Estimates, from a fitted model

# ML-estimated volume per atom [Å³]
Ga$_{4}$LuSc$_{2}$ | 19.36
SrSc2O4 | 12.64
trigonal Mo$_{5}$V$_{2}$Na$_{3}$O$_{16}$ [P-3m1] | 11.21
V$_{2}$ScNaO$_{7}$ | 13.64
BIrAu | 13.24
Rb$_{2}$Cs$_{2}$SiO$_{4}$ | 21.9
monoclinic Ta$_{2}$H$_{16}$C$_{3}$Sb$_{2}$O$_{8}$ [C2/c] | 10.96
LiBCrO5 | 11.82